## SrHgF4 (space group #88)
ML-DFT-r2SCAN results
vib. free energy (200 K): 13 meV/atom

## Hf4Zr3Ti9Te32 (space group #18)
ML-r2SCAN+rVV10 results
vib. free energy (200 K): -10 meV/atom

## Cu5ZnS (space group P4/mmm)
ML-DFT-r2SCAN results
vib. free energy (200 K): 4 meV/atom

## BaHfSi3O9 (space group #188)
ML-DFT-r2SCAN results
vib. free energy (200 K): 77 meV/atom

## ZrPd2P2 (space group #113)
ML-DFT-r2SCAN results
vib. free energy (200 K): 12 meV/atom

## Ba2Ca4Ge3Se6S6 (space group P-1)
ML-r2SCAN+rVV10 results
vib. free energy (200 K): 5 meV/atom

## YbThSi2O7 (space group #7)
ML-DFT-r2SCAN results
vib. free energy (200 K): 67 meV/atom

## MnAl2HfO6 (space group R3)
ML-r2SCAN+U results
vib. free energy (200 K): 68 meV/atom

## Mn6TaO12 (space group #148)
ML-r2SCAN+U results
vib. free energy (200 K): 56 meV/atom

## Ag2VO2(NO4) (space group #2)
ML-DFT-r2SCAN results
vib. free energy (200 K): 58 meV/atom

## Hg3Mg2O6 (space group I4/m)
ML-r2SCAN+U results
vib. free energy (200 K): 37 meV/atom

## HfSi (space group #59)
ML-DFT-r2SCAN results
vib. free energy (200 K): 26 meV/atom

## Cu2HgMnS4 (space group #121)
ML-DFT-r2SCAN results
vib. free energy (200 K): 8 meV/atom

## SnIn2 (space group Fd-3m)
ML-DFT-r2SCAN results
vib. free energy (200 K): -39 meV/atom

## LaAgSi2 (space group Cmcm)
ML-DFT-r2SCAN results
vib. free energy (200 K): 11 meV/atom

## IrMoAl2 (space group #67)
ML-DFT-r2SCAN results
vib. free energy (200 K): 29 meV/atom

## ZnScGaS4 (space group #74)
ML-DFT-r2SCAN results
vib. free energy (200 K): 23 meV/atom

## NaLaS2 (space group R-3m)
ML-DFT-r2SCAN results
vib. free energy (200 K): 7 meV/atom

## NaNdTi2O6 (space group Pmc21)
ML-DFT-r2SCAN results
vib. free energy (200 K): 54 meV/atom

## YPt2 (space group Fd-3m)
ML-DFT-r2SCAN results
vib. free energy (200 K): -11 meV/atom

## Sr2Se7I (space group #198)
ML-DFT-r2SCAN results
vib. free energy (200 K): -17 meV/atom

## AsMo (space group #38)
ML-DFT-r2SCAN results
vib. free energy (200 K): 19 meV/atom

## K6MgCl8 (space group #225)
ML-r2SCAN+rVV10 results
vib. free energy (200 K): -3 meV/atom

## KYTiO4 (space group #129)
ML-DFT-r2SCAN results
vib. free energy (200 K): 49 meV/atom